Surrogate-model predictions

hexagonal BN, Sc<sub>B</sub>–O<sub>i</sub>; ML-estimated hybrid DFT (HSE06) (remark: shallow levels aren't counted); transition level above valence band (+1/0) 0.58 eV
β-Ga<sub>2</sub>O<sub>3</sub>, La<sub>Ga</sub>–P<sub>O</sub>; ML-predicted hybrid DFT (HSE06) (remark: shallow levels aren't counted); transition level above valence band (+1/0) 2.77 eV